Calculated results with some random noise added

approximate HSE predicts that the (V(O)–S(O)) defect complex in baddeleyite-type hafnia (remark: a level of S_O–v_O may be missing) has an E_b (energy released on pairing) for S(O) (q = 0) + V(O) (q = +1) ⇌ (S(O)–V(O)) (q = +1) of 0.93 eV.